orthorhombic TcLiTeO₃ in Iba2 | ML-r2SCAN+rVV10 | C12 38 GPa
monoclinic C₅H₅GeIN₃O in C2/c | ML-r2SCAN+rVV10 | C12 9 GPa
Ca2Ga2O5 in Pmn21 | ML-r2SCAN | C12 88 GPa
tetragonal AlCo₄Ta₅ intermetallic in P4/mmm | ML-r2SCAN | C12 142 GPa